Machine-learning estimates for possibly hypothetical materials (not calculations).

Task: estimate the ML-DFT (r2SCAN) result for Ba₃Hf/a-HfO₂ (remark: a learned potential made the glass).
Answer: work per unit area to separate the interface without relaxation 2.6 J/m²

Q: What does ML-DFT (r2SCAN) give for Ta₃Lu/a-SiO₂ (remark: a learned potential made the glass)?
A: The work per unit area to separate the interface without relaxation is 2.9 J/m².

Task: estimate the ML-DFT (r2SCAN) result for crystalline V₃AlN₄/a-Al₂O₃, with 4.5 interfacial O atoms per nm² (remark: a learned potential made the glass).
Answer: work per unit area to separate the interface without relaxation 3.7 J/m²

Task: estimate the ML-DFT (r2SCAN) result for W₃Sn/a-HfO₂ (remark: a learned potential made the glass).
Answer: work per unit area to separate the interface without relaxation 0.7 J/m²

Q: What does ML-DFT (r2SCAN) give for Mo₃Cd/a-ZrO₂, with 2 interfacial O atoms per nm² (remark: a learned potential made the glass)?
A: The work per unit area to separate the interface without relaxation is 2.3 J/m².

Q: What does ML-DFT (r2SCAN) give for largely disordered YZr on amorphous Al2O3 with 7 O/nm² between them (remark: a learned potential made the glass)?
A: The work per unit area to separate the interface without relaxation is 3.0 J/m².

Task: estimate the ML-DFT (r2SCAN) result for crystalline HfAlC₂/a-Al₂O₃ (remark: a learned potential made the glass).
Answer: work per unit area to separate the interface without relaxation 2.9 J/m²

Task: estimate the ML-DFT (r2SCAN) result for crystalline V₃Y/a-HfSiO₄, with 2 interfacial O atoms per nm² (remark: a learned potential made the glass).
Answer: work per unit area to separate the interface without relaxation 2.7 J/m²

Q: What does ML-DFT (r2SCAN) give for InZn on amorphous HfSiO4 (remark: a learned potential made the glass)?
A: The work per unit area to separate the interface without relaxation is 0.3 J/m².

Q: What does ML-DFT (r2SCAN) give for GaTi on amorphous HfO2 with 7 O/nm² between them (remark: a learned potential made the glass)?
A: The work per unit area to separate the interface without relaxation is 3.5 J/m².

Q: What does ML-DFT (r2SCAN) give for largely disordered Hf₃Ba/a-ZrO₂ (remark: a learned potential made the glass)?
A: The work per unit area to separate the interface without relaxation is 4.1 J/m².

Q: What does ML-DFT (r2SCAN) give for Tl₃Bi/a-ZrO₂ (remark: a learned potential made the glass)?
A: The work per unit area to separate the interface without relaxation is 0.3 J/m².

Q: What does ML-DFT (r2SCAN) give for Sc/a-Al₂O₃, with 7 interfacial O atoms per nm² (remark: a learned potential made the glass)?
A: The work per unit area to separate the interface without relaxation is 2.8 J/m².

Q: What does ML-DFT (r2SCAN) give for BaCu on amorphous Al2O3 with 2 O/nm² between them (remark: a learned potential made the glass)?
A: The work per unit area to separate the interface without relaxation is 2.2 J/m².

Task: estimate the ML-DFT (r2SCAN) result for Nb₃Hf/a-ZrO₂, with 2 interfacial O atoms per nm² (remark: a learned potential made the glass).
Answer: work per unit area to separate the interface without relaxation 3.7 J/m²

Task: estimate the ML-DFT (r2SCAN) result for PtV on amorphous HfSiO4 (remark: a learned potential made the glass).
Answer: work per unit area to separate the interface without relaxation 1.6 J/m²